Predictions of a model fitted to DFT for known or invented materials (not calculations)

When the (11-20) surface of AlMgPS (#160) (from the bulk band edges) is calculated with ML-r²SCAN, the electron affinity (EA) is 3.32 eV. When the (011) surface of BaAsF5 (Pbcm) (from the bulk band edges) is calculated with ML-HSE, the electron affinity (EA) is 1.27 eV. When the (010) surface of CuSr2(PO4)2 (P-1) (from the bulk band edges) is calculated with ML-HSE, the electron affinity (EA) is 2.96 eV. When the (110) surface of As<sub>3</sub>LaSi (#33) (from the bulk band edges) is calculated with ML-HSE, the electron affinity (EA) is 4.12 eV. We ran ML-r2SCAN+U on the (11-1) surface of F<sub>4</sub>MoTl (#15) (from the bulk band edges) and found that its electron affinity (EA) is 2.21 eV. When the (100) surface of Ge<sub>3</sub>Mg<sub>10</sub>O<sub>20</sub>Sn<sub>2</sub> (#1) (from the bulk band edges) is calculated with ML-HSE, the electron affinity (EA) is 2.95 eV. When the (011) surface of CoO<sub>4</sub>Ra<sub>2</sub> (#14) (from the bulk band edges) is calculated with ML-r2SCAN+U, the electron affinity (EA) is 2.49 eV. We ran ML-HSE on the (02-21) surface of B<sub>3</sub>KO<sub>6</sub>Zn (#155) (from the bulk band edges) and found that its electron affinity (EA) is 1.54 eV. When the (10-12) surface of As<sub>2</sub>BaZn<sub>2</sub> (#164) (from the bulk band edges) is calculated with ML-r²SCAN, the electron affinity (EA) is 3.02 eV. When the (101) surface of AsCdP<sub>5</sub>Sn<sub>2</sub>Zn<sub>2</sub> (#82) (from the bulk band edges) is calculated with ML-r2SCAN+rVV10, the electron affinity (EA) is 4.11 eV. When the (10-10) surface of Sc<sub>2</sub>TeO<sub>6</sub> (scandium tellurate) (#150) (from the bulk band edges) is calculated with ML-r2SCAN+U, the electron affinity (EA) is 3.88 eV. When the (101) surface of Sc<sub>2</sub>S<sub>3</sub> (discandium trisulfide) (#11) (from the bulk band edges) is calculated with ML-r2SCAN+rVV10, the electron affinity (EA) is 4.67 eV.